Machine-learning estimates, not calculations

[surrogate r2SCAN+rVV10] film of Pd4Se(001) on TiAl3(001): ideal work of separation = 5 J m-2
[surrogate r2SCAN+rVV10] film of Zr5Te4(100) on Pd7Se2(001): ideal work of separation = 2.22 J m-2
[surrogate r2SCAN+rVV10] film of Pt2Si3(0001) on Fe(111): ideal work of separation = 4.75 J m-2
[surrogate r2SCAN+rVV10] film of VB2(10-12) on HfIr3(100): ideal work of separation = 5.54 J m-2
[surrogate r2SCAN+rVV10] film of Pt2B(0001) on TiGe2(111): ideal work of separation = 2.51 J m-2
[surrogate r2SCAN+rVV10] film of PdAs2(111) on BaMg2Bi2(0001) (remark: this method failed a lab check: work of separation): ideal work of separation = 1.41 J m-2
[surrogate r2SCAN+rVV10] film of YbIn(110) on GaSe(0001) [P6_3/mmc] (remark: this method failed a lab check: work of separation): ideal work of separation = 0.66 J m-2
[surrogate r2SCAN+rVV10] film of MoSi2(110) on trigonal La2O3(0001) (remark: this method failed a lab check: work of separation): ideal work of separation = 1.14 J m-2